Machine-learning estimates, not calculations

With surrogate HSE06, we obtain for the nearest-neighbour pair of Ta at a site normally held by Al and Sn substituting for Al in α-Al2O3 (R-3c) a binding energy for Sn_Al(-1) + Ta_Al(0) → Sn_Al–Ta_Al(-1) of 1.09 eV. With surrogate HSE06, we obtain for a single Ga atom replacing O and substitutional Be on the Hf site side by side in hafnon, HfSiO4 an energy lowering upon pairing, Be_Hf(-2) + Ga_O(0) → Be_Hf–Ga_O(-2) of 1.75 eV. With ML-estimated HSE06, we obtain for the 1NN complex of an extra N atom between lattice sites with Y on the Si sublattice in α-quartz SiO2 a binding energy (positive if they attract) (Y_Si(+1) + N_i(+1) → Y_Si–N_i(+2)) of 1.67 eV. With surrogate HSE06, we obtain for Ti substituting for Si next to Zr replacing a C atom in 4H-SiC an equilibrium binding energy at mid-gap of 0.66 eV.